# Machine-learning estimates for possibly hypothetical materials (not first-principles results)

| Crystal | Symmetry | Case | Theory | Remark | Ionisation energy [eV] |
|---|---|---|---|---|---|
| SiO(SO3) | P3m1 | (0001) surface, from the bulk band edges | ML-r2SCAN | - | 7.77 |
| Sr2ZnTeO6 | #14 | (011)-oriented surface, from the bulk band edges | ML-HSE06 | - | 6.17 |
| K5(PO4)Te | P4/nmm | (101) surface, from the bulk band edges | ML-r2SCAN | - | 3.16 |
| PbZr3O7 | #11 | (001)-oriented surface, from the bulk band edges | ML-HSE06 | - | 6.04 |
| CaGeO3 (calcium metagermanate) | #74 | (121)-oriented surface, from the bulk band edges | ML-r2SCAN | - | 7.30 |
| P2Mo2S9 | #9 | (010)-oriented surface, from the bulk band edges | ML-HSE06 | - | 6.22 |
| Zr5Ti3Pd2S20 | #11 | (102)-oriented surface, from the bulk band edges | ML-r2SCAN+rVV10 | - | 5.90 |
| Ba2La2NiTe2O12 | R-3 | (0001) surface, from the bulk band edges | ML-r2SCAN+U | - | 4.85 |
| Ru2SeS3 | #4 | (001)-oriented surface, from the bulk band edges | ML-HSE06 | - | 5.83 |
| Ba2HfO4 | #1 | (101)-oriented surface, from the bulk band edges | ML-r2SCAN | - | 4.28 |
| GaTa3N6 | #11 | (11-1)-oriented surface, from the bulk band edges | ML-r2SCAN | - | 6.02 |
| Sr2B6O11 | #2 | (101)-oriented surface, from the bulk band edges | ML-HSE06 | - | 7.78 |
| RbTbZnSnGe4Te8 | #14 | (210)-oriented surface, from the bulk band edges | ML-HSE06 | 4f levels left out | 4.77 |
| YLu3N4 | #13 | (010)-oriented surface, from the bulk band edges | ML-HSE06 | - | 3.55 |
| Na4CeY3S8 | #166 | (0001)-oriented surface, from the bulk band edges | ML-r2SCAN | - | 2.23 |
| Ca2Ta2O7 (calcium pyrotantalate) | #36 | (110)-oriented surface, from the bulk band edges | ML-HSE06 | - | 7.09 |